# Predictions of a model fitted to DFT for known or invented materials (not calculations)

CeCd3P3 in P6_3/mmc by ML-HSE => estimated E_gap 1.3 eV
amorphous Y0.56Ga0.39Ti0.05O1.17N0.24 by ML-r²SCAN (remark: a learned potential made the glass) => formation energy E_f -2.7 eV/atom
Ga/BeTe(110) interface by ML-r²SCAN => interface energy per unit area 0.6 J/m2
MgCdTeS in R3m by ML-r2SCAN and r2SCAN+rVV10 => static ε_r 9
Pnnm CuSe2(010) on P-421m BaSe3(001) by ML-r2SCAN+rVV10 with HSE06 band edges (remark: this method failed a lab check) => barrier height Φ_Bn 0.7 eV
Zr6NbFe2Te9Se6 in C2/m, Fe–Nb exchange defect, charge: 0 by ML-r2SCAN+rVV10 => energy required to interchange two atoms on nearby lattice sites 1.0 eV
Ir4Si5 in P2_1/m by ML-r²SCAN => bare plasma frequency ω_pl 3.6 eV
NdY3Mg2InAgS10 in P-1 by ML-HSE06 with spin-orbit coupling where it matters, averaged at 300 K, over all directions => average hole effective mass (HSE06) 1.1 m_e